These notes report only estimates from a machine-learned model of what the named methods would give, not calculations or measurements. Some random noise has been added.

For Au(111) in contact with C40-type NbSi2(11-21) across an interface containing Ti impurities at 7.8e14 cm⁻² (remark: this method has passed no lab check, and failed one on pairs that react), surrogate r2SCAN+rVV10 gives the relaxed work of adhesion as about 3.7 J/m2.
The surrogate r2SCAN+rVV10 data give the relaxed work of separation (impurity left on the energetically preferred surface) for Ag(001) on HfGeO4(001) (scheelite structure) with C at 1.23 monolayer coverage where the two meet (remark: this method failed a lab check: a work of adhesion's change between two substrates) as 0.4 J/m2.
For Cu3Au(111) on Co2Si-type Ni2Si(101) with an amount of B equivalent to 1/4 ML where the two meet (remark: not checked against measurements), the relaxed film-substrate work of separation expected from surrogate r2SCAN is 2.57 J/m².
Evaluating the interfacial work of separation for CuPd(110) in contact with rutile-type IrO2(100) across an interface containing Zr at an areal density of 7.1 nm^-2 (remark: this method has passed no lab check, and failed one on pairs that react) with surrogate r2SCAN+rVV10 gives 2.0 J/m2.
Question: For Ir(001) on corundum-type Al2O3(0001) with 10.2 atoms/nm² of S between them (remark: not checked against measurements), what is the interfacial work of separation (both surfaces relaxed, impurity retained by the one that binds it more strongly) in surrogate r2SCAN? Answer: 0.2 J/m².
[surrogate r2SCAN] The interfacial work of separation (both surfaces relaxed, impurity retained by the one that binds it more strongly) for the Au(111)-on-lithium niobate-type LiNbO3(11-20) interface carrying B at 0.18 monolayer coverage (remark: not checked against measurements) is 0.51 J/m2.
The relaxed work of adhesion obtained with surrogate r2SCAN for the Nb(110)/fluorite-type BaF2(110) stack with an amount of C equivalent to 1/2 ML between the layers (remark: not checked against measurements) is about 0.56 J/m2.
Based on surrogate r2SCAN+rVV10, the work of separation after relaxation for a film of Ni(111) on VN(110) (rock salt structure) with 0.58 ML of F at the interface (remark: this method has passed no lab check, and failed one on pairs that react) is estimated at 0.2 J/m2.
We report the surrogate r2SCAN relaxed separation work (lower of the values for leaving the impurity on the film or on the substrate) for In(101) on ZrO2(111) (baddeleyite structure) with an amount of S equivalent to 0.56 ML trapped beneath the film (remark: not checked against measurements) as 0.31 J/m2.
This section concerns an overlayer of Pt(111) on SiO2(101) (α-cristobalite structure) with 4.9 atoms of O per square nanometre at the buried interface (remark: this method failed a lab check: a work of adhesion's change between two substrates), whose work of separation after relaxation in surrogate r2SCAN+rVV10 is 0.4 J/m².
[surrogate r2SCAN+rVV10] The relaxed work of separation (cost per unit area of detaching the film, with the impurity on the more favourable face) for Ir(111) deposited over a sheet density of 1.1e15 C atoms per cm² on In2O3(0001) (corundum structure) (remark: this method failed a lab check: a work of adhesion's change between two substrates) is about 1.8 J/m2.
For Pt(111) on corundum-type Al2O3(0001) with 5.1 atoms of B per square nanometre between them (remark: not checked against measurements), the separation energy per unit area (after relaxation, impurity kept on the side that minimizes the energy) expected from surrogate r2SCAN is 2.1 J/m².
According to surrogate r2SCAN, the work of adhesion (energy per area to part the interface into relaxed surfaces, leaving the impurity where the energy is lower) for the Ta(110)/ZrO2(101) (tetragonal zirconia structure) junction incorporating 7.3e14 C atoms per square centimetre (remark: not checked against measurements) equals 0.3 J/m2.
